Surrogate-model predictions

crystal; symmetry; case; functional; remark; result
Al2O3; C2/m; Y migration by the interstitial mechanism, θ-phase, charge +3; ML-predicted HSE06; -; migration barrier 1.4 eV
baddeleyite (zirconium oxide); -; P-on-O substitution neighboring a P-on-Zr substitution; ML-HSE06; -; E_b ((P(O)-P(Zr))[-4] from P(O)[-1] + P(Zr)[-3], positive = bound) 0.57 eV
monoclinic hafnium dioxide; P21/c, monoclinic; Ti-on-Hf substitution neighboring the Mn interstitial; ML-HSE06; -; E_b ((Ti(Hf)-Mn(i))[0] from Ti(Hf)[0] + Mn(i)[0], positive = bound) 0.69 eV
alpha-quartz silicon dioxide; -; interstitial O neighboring the vanadium interstitial; ML-estimated HSE06; shallow levels aren't counted; (0/-1) defect level above the top of the valence band 4.6 eV
4H-carborundum; P63mc, hexagonal; O-on-Si substitution neighboring a Sc-on-Si substitution; estimated HSE06; shallow levels aren't counted; (+1/0) defect level above the top of the valence band 1.04 eV
molybdenite (molybdenum(IV) sulfide); P63/mmc, hexagonal; Li-on-Mo substitution neighboring a Ta-on-Mo substitution; ML-estimated HSE06; -; E_b ((Li(Mo)-Ta(Mo))[-3] from Li(Mo)[-2] + Ta(Mo)[-1], positive = bound) -0.68 eV
elemental silicon-I; -; Fe interstitial neighboring the N interstitial; estimated HSE06; -; E_b ((Fe(i)-N(i))[0] from Fe(i)[0] + N(i)[0], positive = bound) 1.46 eV